Predictions of a model fitted to DFT (not first-principles results)

When NaAg$_2$SbS$_4$ [#121] (T = 300 K) is calculated with ML-r2SCAN+rVV10, the lattice thermal conductivity κ$_l$ in the absence of isotopic disorder is 0.42 W/(m K). We ran ML-r2SCAN on NaAcP2S6 [P-1] and found that its average LTC at 300 K excluding isotope scattering, from r2SCAN Boltzmann transport calculations is 0.81 W/(m K). When MgCdZn$_2$O$_4$ [#31] (T = 300 K) is calculated with ML-r2SCAN, the lattice thermal conductivity κ$_l$ in the absence of isotopic disorder is 13.2 W/(m K). When Sc3Al10C3N3O9 [P63mc] (at 300 K) is calculated with ML-r2SCAN, the lattice thermal conductivity κ$_l$ in the absence of isotopic disorder is 33 W/(m K). We ran ML-r2SCAN on SrCuF4 [I41/a] and found that its average LTC at 300 K excluding isotope scattering, from r2SCAN Boltzmann transport calculations is 2.48 W/(m K). We ran ML-r2SCAN+U on YMnSnO$_5$ [#2] (T = 300 K) and found that its lattice thermal conductivity κ$_l$ in the absence of isotopic disorder is 3.4 W/(m K). We ran ML-r2SCAN+rVV10 on Sr$_4$Ca$_5$Mg$_6$N$_{10}$ [#176] (T = 300 K) and found that its lattice thermal conductivity κ$_l$ in the absence of isotopic disorder is 3.8 W/(m K). When Ti$_3$Ga$_2$Bi$_2$TeO$_{14}$ [#35] is calculated with ML-r2SCAN+rVV10, the average LTC at 300 K excluding isotope scattering, from r2SCAN Boltzmann transport calculations is 2.88 W/(m K). When BNO$_4$ [#37] (T = 300 K) is calculated with ML-r2SCAN, the lattice thermal conductivity κ$_l$ in the absence of isotopic disorder is 11.3 W/(m K). We ran ML-r2SCAN+rVV10 on Cs$_4$CdP$_2$ [#166] (T = 300 K) and found that its lattice thermal conductivity κ$_l$ in the absence of isotopic disorder is 0.69 W/(m K). When NiRbF6 [Fmm2] (at 300 K) is calculated with ML-r2SCAN+U, the lattice thermal conductivity κ$_l$ in the absence of isotopic disorder is 0.99 W/(m K). We ran ML-r2SCAN+U on FeInO3 [R3m] (at 300 K) and found that its lattice thermal conductivity κ$_l$ in the absence of isotopic disorder is 16.4 W/(m K). We ran ML-r2SCAN on Be$_2$GeSiAs$_4$ [#115] (temperature: 300) and found that its average LTC at 300 K excluding isotope scattering, from r2SCAN Boltzmann transport calculations is 86 W/(m K). When BAsS$_4$ [#23] (T = 300 K) is calculated with ML-r2SCAN+rVV10, the lattice thermal conductivity κ$_l$ in the absence of isotopic disorder is 7.6 W/(m K). When Ba$_2$Ca(BO$_3$)$_2$ [#12] (T = 300 K) is calculated with ML-r2SCAN, the lattice thermal conductivity κ$_l$ in the absence of isotopic disorder is 2.75 W/(m K). When Hf2Ti3SiO12 [Cmm2] is calculated with ML-r2SCAN, the average LTC at 300 K excluding isotope scattering, from r2SCAN Boltzmann transport calculations is 3.09 W/(m K). When BeZn$_7$Cd$_2$S$_4$O$_6$ [#2] is calculated with ML-r2SCAN, the average LTC at 300 K excluding isotope scattering, from r2SCAN Boltzmann transport calculations is 6.2 W/(m K). When KNp$_4$O$_{12}$ [#12] (T = 300 K) is calculated with ML-r2SCAN+U, the lattice thermal conductivity κ$_l$ in the absence of isotopic disorder is 2.77 W/(m K). We ran ML-r2SCAN on C$_{10}$H$_{22}$N$_4$S$_2$ [#122] and found that its average LTC at 300 K excluding isotope scattering, from r2SCAN Boltzmann transport calculations is 1.55 W/(m K). When AcCrO$_3$ [#22] (T = 300 K) is calculated with ML-r2SCAN+U, the lattice thermal conductivity κ$_l$ in the absence of isotopic disorder is 5.0 W/(m K). We ran ML-r2SCAN on Na$_2$BaF$_4$ [#62] (T = 300 K) and found that its lattice thermal conductivity κ$_l$ in the absence of isotopic disorder is 1.56 W/(m K). When AgCuGeF$_6$ [#163] (T = 300 K) is calculated with ML-r2SCAN, the lattice thermal conductivity κ$_l$ in the absence of isotopic disorder is 0.91 W/(m K). When K$_3$CaZrPSO$_6$ [#11] (T = 300 K) is calculated with ML-r2SCAN, the lattice thermal conductivity κ$_l$ in the absence of isotopic disorder is 1.21 W/(m K). We ran ML-r2SCAN on Sr$_2$ZnRuO$_5$ [#36] and found that its average LTC at 300 K excluding isotope scattering, from r2SCAN Boltzmann transport calculations is 3.9 W/(m K). We ran ML-r2SCAN+rVV10 on Ag$_2$CdGeTe$_3$Se [#8] and found that its average LTC at 300 K excluding isotope scattering, from r2SCAN Boltzmann transport calculations is 0.62 W/(m K). When Ag2ZnSiTe4 [I-42m] (temperature: 300) is calculated with ML-r2SCAN+rVV10, the average LTC at 300 K excluding isotope scattering, from r2SCAN Boltzmann transport calculations is 1.23 W/(m K). When Cd$_4$ZnSe$_5$ [#160] is calculated with ML-r2SCAN, the average LTC at 300 K excluding isotope scattering, from r2SCAN Boltzmann transport calculations is 4.6 W/(m K). We ran ML-r2SCAN+U on Ba$_4$NiSbO$_8$ [#64] (T = 300 K) and found that its lattice thermal conductivity κ$_l$ in the absence of isotopic disorder is 3.7 W/(m K). We ran ML-r2SCAN on Cr$_{11}$Sn$_2$Sb$_2$O$_{36}$ [#119] (T = 300 K) and found that its lattice thermal conductivity κ$_l$ in the absence of isotopic disorder is 4.6 W/(m K). When MgWMo$_2$Se$_6$ [#1] is calculated with ML-r2SCAN+rVV10, the average LTC at 300 K excluding isotope scattering, from r2SCAN Boltzmann transport calculations is 6.9 W/(m K). When K$_5$Li$_3$Al$_3$Sn$_{15}$As$_2$Au [#12] is calculated with ML-r2SCAN+rVV10, the average LTC at 300 K excluding isotope scattering, from r2SCAN Boltzmann transport calculations is 0.75 W/(m K). When Pr$_3$Sb$_5$O$_{12}$ [#217] is calculated with ML-r2SCAN, the average LTC at 300 K excluding isotope scattering, from r2SCAN Boltzmann transport calculations is 1.57 W/(m K).